Throughout this document, values are a machine-learned model's estimates of what the named functional would produce, not calculations or measurements. Some random noise has been added.

Entry for a layer of Sn(100) on a substrate of Sc-ended ScB2(0001) (aluminium diboride structure) with 4.5 atoms/nm² of Cl sandwiched between them (remark: this method has passed no lab check, and failed one on pairs that react): estimated r2SCAN+rVV10 relaxed film-substrate work of separation = 0.93 J/m².
The entry for Au(001) on ReB2(10-10) (rhenium diboride structure) with 0.88 ML of S trapped beneath the film (remark: this method has passed no lab check, and failed one on pairs that react) records the estimated r2SCAN+rVV10 film-substrate work of separation (including relaxation, with the impurity remaining on the surface where it is more stable) as about 0.7 J/m2.
Going by estimated r2SCAN, the work of adhesion (energy per area to part the interface into relaxed surfaces, leaving the impurity where the energy is lower) for an overlayer of NiAl(110) on Ti2N(110) (anti-rutile structure) with an amount of Al equivalent to 1/4 ML at the buried interface (remark: not checked against measurements) should be 2.3 J/m².
With the estimated r2SCAN functional, the relaxed separation work for an overlayer of Mo(110) on C-ended W2C(110) (ζ-Fe2N structure) with C at a dose of 1.1e15 cm^-2 at the buried interface (remark: not checked against measurements) works out to 2.7 J/m2.
We report the estimated r2SCAN impurity-modified work of separation for an overlayer of Au(111) on Y2SiO5(-111) (X2 oxyorthosilicate structure) with a sheet density of 2.6e14 N atoms per cm² at the buried interface (remark: not checked against measurements) as 0.4 J/m².
Estimated r2SCAN puts the work of separation after relaxation for Cr(110) on VSi-ended A15-type V3Si(001) with 4.6 C atoms per square nanometre where the two meet (remark: not checked against measurements) at 4.48 J/m².
Turning to In(101) deposited over an amount of S equivalent to 0.19 ML on Ti-ended Mn5Si3-type Ti5Si3(0001) (remark: not checked against measurements), the estimated r2SCAN work of separation after relaxation amounts to 1.41 J/m².
Note that the estimated r2SCAN work of separation (relaxed, with the impurity staying on whichever surface gives the lower energy) for TiO2(100) (rutile structure) coated with TiN(001), with 4.9e14 H atoms per square centimetre at the boundary (remark: not checked against measurements) is 0.79 J/m2.
In this work, the relaxed separation work (lower of the values for leaving the impurity on the film or on the substrate) for the V(110)/X1 oxyorthosilicate-type La2SiO5(-101) interface with 0.50 ML of N (remark: not checked against measurements) at the estimated r2SCAN level is 1.1 J/m2.
The work of separation (relaxed separated slabs minus the joined interface, per unit area, with the impurity on its preferred side) obtained with estimated r2SCAN for B-ended aluminium diboride-type TiB2(0001) coated with Pt(111), with H impurities at 3.6e14 cm⁻² at the boundary (remark: not checked against measurements) is 2.0 J/m².
